Estimates for ideal, clean interfaces

Crystal	Theory	Remark	Work of separation [J/m²]
TbNiSb (110) deposited on BaF2 (110)	ML-r2SCAN+rVV10	-	0.97
P63cm GdInO3(11-20) on P6322 CaTa4O11(11-20)	ML-r2SCAN+rVV10	-	2.59
P6/mmm ScB2(11-20) on P-4m2 Si3Ge(110) [diamond structure (100)]	ML-r2SCAN+rVV10	this method failed a lab check: work of separation	3.08
hexagonal C (0001) deposited on Bi2Te2Se (0001)	ML-r2SCAN+rVV10	this method failed a lab check: work of separation	0.27
RuAl (110) deposited on TiSi-terminated Ti5Si3 (0001) (Mn5Si3 structure)	ML-r2SCAN+rVV10	this method has passed no lab check, and failed one on pairs that react	4.21
Rh (001) deposited on MoB (112) (α-MoB structure)	ML-r2SCAN+rVV10	this method has passed no lab check, and failed one on pairs that react	4.94
CuPd(110) on AlF3(10−10) (rhombohedral trifluoride structure)	ML-r2SCAN+rVV10	this method failed a lab check: a work of adhesion's change between two substrates	0.27
TaSi2 (10-10) deposited on NaCl (100)	ML-r2SCAN+rVV10	this method failed a lab check: work of separation	0.67
BaNb7O9 (001) deposited on wurtzite CuI (10-10)	ML-r2SCAN+rVV10	this method failed a lab check: work of separation	0.63
Hf (10-11) deposited on CaF2 (111)	ML-r2SCAN+rVV10	this method failed a lab check: work of separation	0.81
PtSb (10-10) deposited on Sr2Ru3O10 (100)	ML-r2SCAN+rVV10	-	1.05
CoSi (111) deposited on YbIn (111)	ML-r2SCAN+rVV10	-	2.79
R-3c Ni3C(10-14) on P63/mmc InGaO3(10-12)	ML-r2SCAN+rVV10	this method failed a lab check: work of separation	1.98
TaMoN (001) deposited on SrSn (111)	ML-r2SCAN+rVV10	-	1.1
F-43m NbRuSb(110) on R-3c NdAlO3(10-14)	ML-r2SCAN+rVV10	-	1.63
Cr2AlC (0001) deposited on Rb2Se3 (110)	ML-r2SCAN+rVV10	this method failed a lab check: work of separation	1.3
P6/mmm HfB2(11-20) on I-42d SiO2(110)	ML-r2SCAN+rVV10	this method failed a lab check: work of separation	2.51
SiC (111)B (F-43m) deposited on t-HfO2 (101)	ML-r2SCAN+rVV10	-	2.67
Sr (111) deposited on PbWO4 (101) (scheelite structure)	ML-r2SCAN+rVV10	this method failed a lab check: a work of adhesion's change between two substrates	1
MoN (10-10) deposited on Sr2Nb5O9 (001)	ML-r2SCAN+rVV10	-	2.01
LuPd (100) deposited on CaMg2Sb2 (0001)	ML-r2SCAN+rVV10	this method failed a lab check: work of separation	1.47
Tm (0001) deposited on SrSn (010)	ML-r2SCAN+rVV10	-	1.3
LuIr2 (111) deposited on Cu3Au (111)	ML-r2SCAN+rVV10	-	3.67
YMg (111) deposited on tetragonal YSi2 (103)	ML-r2SCAN+rVV10	-	2.46
TiAl3 (101) deposited on CuMnAs (100)	ML-r2SCAN+rVV10	-	2.79
Fe3Al (100) deposited on SrCaSi (001)	ML-r2SCAN+rVV10	this method failed a lab check: work of separation	1.83
AuZn (100) deposited on Ti5Si4 (001)	ML-r2SCAN+rVV10	-	2.97
LaPb3 (100) deposited on RbGeI3 (110)	ML-r2SCAN+rVV10	this method failed a lab check: work of separation	0.58
Ni2Ge (100) deposited on trigonal La2O3 (01-11)	ML-r2SCAN+rVV10	this method failed a lab check: work of separation	1.3
YbHg (110) deposited on CaMg2Sb2 (0001)	ML-r2SCAN+rVV10	this method failed a lab check: work of separation	1.17
Mo2N (101) deposited on hexagonal CuAlO2 (11-20)	ML-r2SCAN+rVV10	this method failed a lab check: work of separation	2.17
IrO2 (101) deposited on HfN (100)	ML-r2SCAN+rVV10	-	4.48